Values estimated by a neural network for known or invented materials (not calculations).

When Ba2LuInTe5 (Cmc21) is calculated with ML-r2SCAN+rVV10, the hole effective mass is 0.70 m₀.

We ran ML-GGA-PBEsol on Li5S3 (C2/m) and found that its bulk modulus K is 35.1 GPa.

When a largely disordered Lu3Nb gate on a-Al2O3, interfacial oxygen 4.5 nm⁻² is calculated with ML-r2SCAN meta-GGA (remark: a learned potential made the glass; this method failed a lab check), the effective work function of the metal on the dielectric is 3.22 eV.

When a film of CaBr2(100) (Pnnm) on CaMg2N2(0001) (P-3m1), fit 2 is calculated with ML-r2SCAN+rVV10 (remark: this method failed a lab check), the work of separation (WoS) is 0.15 J m-2.

We ran ML-r2SCAN+rVV10 with HSE06 band edges on 1L-PtTe2 supported on PdTe2 (remark: this method failed a lab check) and found that its n-type Schottky barrier is 0.67 eV.

We ran ML-r2SCAN meta-GGA on Mn2AsTe (C2) and found that its bulk modulus K is 35.2 GPa.

We ran ML-r2SCAN with HSE06 band edges on a Pt2Ge/Si(100) Schottky contact, with segregated Zn (remark: this method failed a lab check) and found that its n-type Schottky barrier is 0.64 eV.

When Na(110) on Al-ended LiAlO2(101) (γ-LiAlO2 structure) is calculated with ML-r2SCAN+rVV10 (remark: this method failed a lab check), the interfacial cleavage energy is 1.14 J m-2.

When ScRhO3(310) surface (Cmc21) (from the bulk band edges) is calculated with ML-HSE06 hybrid DFT, the ionization potential is 5.89 eV.

When the (010) surface of YAlO3 (Pnma) is calculated with ML-GGA-PBEsol, the ionization potential is 5.68 eV.

We ran ML-r2SCAN meta-GGA on La2Pt2Al7 (C2/m) and found that its shear elastic modulus is 55 GPa.

When HfU2As6Pd15 (I4/mmm) is calculated with ML-r2SCAN meta-GGA, the bulk modulus K is 144 GPa.

When non-crystalline Sn0.49Zn0.32Y0.19O1.585 is calculated with ML-r2SCAN+rVV10 (remark: a learned potential made the glass), the density (d) is 6.13 g/cm³.

We ran ML-r2SCAN meta-GGA on Be35Sn(CN2)36 (I-42m) (at 300 K) and found that its isotopically pure lattice thermal conductivity is 19.3 W/(m·K).

We ran ML-r2SCAN meta-GGA on Nd2Zn5Ge3 (Amm2) and found that its shear elastic modulus is 50 GPa.

When NaAlSiO4 (P63) is calculated with ML-r2SCAN meta-GGA, the shear elastic modulus is 39.8 GPa.

When MnCu15Au4(103) surface (P4/mmm) is calculated with ML-r2SCAN meta-GGA, the E_vac − E_F is 4.67 eV.

When spinel tricobalt tetrasulfide (at 300 K) is calculated with ML-r2SCAN meta-GGA, the isotopically pure lattice thermal conductivity is 35 W/(m·K).

We ran ML-r2SCAN meta-GGA on Sc7TlB3Ir18 (Cm) and found that its formation energy from the elements is -0.74 eV atom⁻¹.

When NaBaAsTe3 (P-3) (temperature: 300) is calculated with ML-r2SCAN meta-GGA, the average lattice thermal conductivity κ_L at 300 K without isotope scattering (Boltzmann transport equation, r2SCAN) is 0.39 W/(m·K).

We ran ML-r2SCAN+rVV10 on a film of Cu(111) (Fm-3m) on Sr4P2O(001) (I4/mmm), fit 2 (remark: this method failed a lab check) and found that its work of separation (WoS) is 1.20 J m-2.

When C2H2BF3BrN (P21/c) is calculated with ML-r2SCAN+rVV10, the estimated electronic band gap is 4.47 eV.

We ran ML-r2SCAN on a learned potential's paths on vacancy-mediated Ag self-diffusion in AgPt4Ge12 (Im-3) (path: the easiest) and found that its migration barrier is 2.06 eV.

When the AlAsP (P fraction 0.3125)/AlP heterojunction (substrate: GaAs(110)) is calculated with ML-HSE06 + SOC (remark: this method failed a lab check), the valence band offset (first layer relative to the second layer) is 0.26 eV.

We ran ML-r2SCAN meta-GGA on KGa3Bi2Se2 (P-4m2) and found that its static relative permittivity is 16.3.

When monolayer ZrSe3 on Nb(100) is calculated with ML-r2SCAN+rVV10, the unrelaxed interfacial cleavage energy is 5.16 J m-2.

We ran ML-r2SCAN+rVV10 with HSE06 band edges on Ti(0001) bonded to ScPO4(100) (zircon structure) and found that its n-type Schottky barrier is 1.77 eV.

When non-crystalline Si0.9Sr0.07Al0.03O1.915 is calculated with ML-r2SCAN+rVV10 (remark: a learned potential made the glass), the modulus of elasticity is 67 GPa.

When Na3Cr3SiO8 (Pnnm) is calculated with ML-r2SCAN+U, the electron effective mass m* is 3.6 m₀.

When Nb3InN (Pm-3m) is calculated with ML-r2SCAN meta-GGA, the bulk modulus K is 200 GPa.

When non-crystalline Ge20Se45Te35 is calculated with an ML model of a learned potential, the mass per unit volume is 4.62 g/cm³.

When a MoO2(10-1) (P21/c) contact to AlN(0001)A (P63mc) is calculated with ML-r2SCAN+rVV10 with HSE06 band edges (remark: this method failed a lab check), the n-type Schottky barrier is 3.01 eV.